Estimated by a model fitted to DFT

Crystal; Symmetry; System; Method; Pairing energy (neutral pair from neutral constituents, positive if bound) [eV]
hafnium dioxide; Pca2_1; copper–lutetium defect pair (Cu(Hf)–Lu(Hf)); surrogate HSE06; 1.01